ML estimates for possibly hypothetical materials (not first-principles results)

When a-Al2O3-GeO2 (molar ratio 48.1:51.9) is calculated with ML-r2SCAN with HSE06's shift (remark: a learned potential made the glass; this method failed a lab check), the estimated Tauc gap is 4.63 eV.

We ran ML-r2SCAN+rVV10 on bilayer ScCl3 (remark: this method failed a lab check) and found that its work of separation is 0.162 J/m².

When the (11-1) face of MgIrO4 (P2/c, No. 13) is calculated with ML-r²SCAN, the surface energy is 1.04 J/m².

We ran ML-r2SCAN+rVV10 on the (010) surface of LiIrO3 (Cmcm) and found that its work function is 4.55 eV.

When one barium and one tungsten atom with their lattice sites swapped in BaWO4 (I41/a, No. 88) (charge: 0) is calculated with ML-r²SCAN, the energy to exchange two nearby atoms is 6.87 eV.

We ran ML-r²SCAN on an isolated Al solute atom in Ag (P63/mmc, No. 194) and found that its heat of solution from its element is -0.16 eV.

We ran ML-r²SCAN on the (110) face of MoFe6Sb4 (I4/mmm, No. 139) and found that its work function is 4.51 eV.

We ran ML-PBEsol on TaZn3Ni18O35 (C2/m) and found that its estimated band gap is 0.00 eV.

We ran ML-HSE06 on N15H16Sr4S (P-1) and found that its estimated band gap is 2.63 eV.

We ran an ML model of a dielectric-dependent hybrid+SOC on the β-(AlxGa1−x)2O3 (x = 0.625)/β-AlxIn1−xGaO3 (x = 0.75) heterojunction, coherently strained to (010)-oriented β-AlGaO3 (remark: this method failed a lab check) and found that its electron barrier from the first layer into the second is -0.89 eV.

When a-SrO-SiO2-TiO2 (molar ratio 51:30:19) is calculated with ML-r²SCAN (remark: a learned potential made the glass), the estimated gap with tail states is 3.63 eV.

We ran ML-HSE06 on a learned potential's paths on magnesium vacancy diffusion in Mg2CdGa6O12 (Fddd, No. 70) (ion charge: 2, path: the easiest) and found that its migration barrier is 1.96 eV.